Estimates, from a fitted model

# ML-estimated band gap energy [eV]; ML-estimated compression modulus [GPa]; ML-estimated formation enthalpy [eV per atom]
rhombohedral GaSe₀.₅Te₀.₅ (R3m) | 1.62 33 -0.68
BaPb₀.₉₄Sr₀.₀₆O₃ | 1.60 120 -1.99
Tl₄SiO₄ (thallium orthosilicate) | 2.47 25 -1.49
ErKGeS₄ | 3.11 29 -1.46
BaNaYO3 | 5.16 90 -3.06
CuFBiS₂ | 0.82 65 -0.86
CoCsTe₂O₆ | 3.15 35 -1.39
CaRbPSe₄ | 2.66 19 -1.13
LiScF4 | 9.62 75 -3.93
FeDy₃AlSe₇ | 1.13 59 -1.58
Nd₁.₆Sm₀.₄NiO₄ | 3.19 150 -3.00
Ga₄AlTlSe₈ | 2.48 34 -0.81
FeCoBi2O6 | 2.07 90 -1.38
BaAl₃.₂Fe₀.₈O₇ | 3.69 110 -3.14
Cd0.78Zn0.22O | 2.50 150 -1.41
CeSi₀.₃Ge₀.₇O₄ | 3.01 160 -3.02
Ga₃LaSe₆ | 2.21 46 -1.15
Ca0.57Cu0.43TeO4 | 2.69 90 -1.64
Tl₄V₂Se₁₁ | 1.06 23 -0.41
Ca2CoSi1.8Hf0.2O7 | 4.21 110 -3.04
Co0.05Hg0.95Te | 0.30 43 -0.16
Na₃Ag₀.₈₅K₀.₁₅O₂ | 2.80 53 -1.27
KTeI₃ | 1.47 12 -0.73
Ho₀.₈₃Lu₀.₁₇VO₄ | 3.72 140 -3.18
OsSeAs (P21/c) | 0.98 150 -0.36
K₂Mn₀.₁Ge₁.₉Se₅ | 2.03 17 -0.79
IrMn₂Li₄O₁₁ | 0.87 69 -1.60
PdCaO₃ | 1.43 160 -1.70
triclinic TiCuCl₆ (P-1) | 1.98 13 -1.38
SiH₃Br (bromosilane) | 6.11 7.6 -0.28
Sb2.4Bi0.6In5S12 (P21/m) | 1.67 34 -0.54
CsHgSe₃Yb | 1.82 26 -1.33